ML estimates for possibly hypothetical materials

Task: estimate the ML-r²SCAN+rVV10 result for the yttrium copper telluride Y₃CuTe₂ (C2/m).
Answer: volume-normalised absorption cross-section of a small spherical particle in water over 700–1350 nm 13.1 μm²/μm³

Q: What does ML-r²SCAN give for intermetallic La₂YCu (P4mm)?
A: The volume-normalised absorption cross-section of a small spherical particle in water over 700–1350 nm is 4.26 μm²/μm³.

Q: What does ML-r²SCAN give for the rubidium aluminum gallium silicide Rb₂AlGaSi₂ (Pmm2)?
A: The volume-normalised absorption cross-section of a small spherical particle in water over 700–1350 nm is 3.75 μm²/μm³.

Task: estimate the ML-r²SCAN result for PdSSb (P2₁3).
Answer: volume-normalised absorption cross-section of a small spherical particle in water over 700–1350 nm 6.91 μm²/μm³

Q: What does ML-r²SCAN give for intermetallic Sc₅Ni₄Zn (P4/mmm)?
A: The volume-normalised absorption cross-section of a small spherical particle in water over 700–1350 nm is 9.8 μm²/μm³.

Task: estimate the ML-r²SCAN result for intermetallic Ba₂Pt₆ZnPa (R-3m).
Answer: volume-normalised absorption cross-section of a small spherical particle in water over 700–1350 nm 5.39 μm²/μm³

Task: estimate the ML-r²SCAN result for intermetallic Pt₂Pd₄AlSn (R-3m).
Answer: volume-normalised absorption cross-section of a small spherical particle in water over 700–1350 nm 4.60 μm²/μm³

Q: What does ML-r²SCAN give for the yttrium rhodium iridium arsenide Y₂Rh₃Ir₃As₄ (P2/m)?
A: The volume-normalised absorption cross-section of a small spherical particle in water over 700–1350 nm is 5.36 μm²/μm³.

Q: What does ML-r²SCAN give for intermetallic Sr₂Sc₃Tl₅Rh₁₀ (Pmm2)?
A: The volume-normalised absorption cross-section of a small spherical particle in water over 700–1350 nm is 5.05 μm²/μm³.

Q: What does ML-r²SCAN give for In2IrSi2 (Immm)?
A: The volume-normalised absorption cross-section of a small spherical particle in water over 700–1350 nm is 5.24 μm²/μm³.

Q: What does ML-r²SCAN give for intermetallic La₂IrAu (P2₁/m)?
A: The volume-normalised absorption cross-section of a small spherical particle in water over 700–1350 nm is 7.48 μm²/μm³.

Task: estimate the ML-r²SCAN result for AlCu₄InPt₅Rh₅ (I4/mmm).
Answer: volume-normalised absorption cross-section of a small spherical particle in water over 700–1350 nm 3.31 μm²/μm³